Estimates, from a fitted model

Each compound, then its ML-estimated band gap [electron volts]
FeCuOS$_{0.3}$Te$_{0.7}$ 0.51
SnTeSe 0.63
Zn$_{0.03}$Cd$_{0.97}$S 2.45
Li1.8Rb0.2CO3 6.94
P2$_{1}$2$_{1}$2$_{1}$ Cs$_{2}$Sr$_{3}$(V$_{2}$O$_{7}$)$_{2}$ 3.02
Ca$_{10}$Ge$_{16}$(B$_{2}$Se$_{17}$)$_{3}$ 2.13
Mn0.15Al0.85N 4.81
Sr$_{2.4}$Ba$_{0.6}$Si$_{2}$P$_{4}$ 1.54